Calculated results with some random noise added

1. monoclinic HfO2 (P21/c), complex of Mg replacing a Hf atom and substitutional Nb on the Hf sublattice: approximate HSE06 complex binding energy for total charge -2 -0.08 eV
2. α-Al2O3 (R-3c), C at an Al site paired with a missing O atom: approximate HSE06 (remark: C_Al–v_O can rearrange into a lower defect) neutral binding energy 1.7 eV
3. wurtzite AlN, Li-on-Al substitution next to substitutional Hf on the Al site: approximate HSE06 Fermi-level-dependent binding energy at the valence band's top -0.03 eV
4. 4H-SiC, complex of B substituting for C and a F interstitial: approximate HSE06 binding energy for B_C(-1) + F_i(+1) → B_C–F_i(0) 1.97 eV